Approximate values from a learned model for real and hypothetical materials (not simulated directly).

Q: What does ML-RPBE give for the (131) face of monoclinic U5Ge10Pd4Rh6 [C2/m]?
A: The RPBE-calculated oxygen adsorption energy ΔE_O* is -1.53 eV.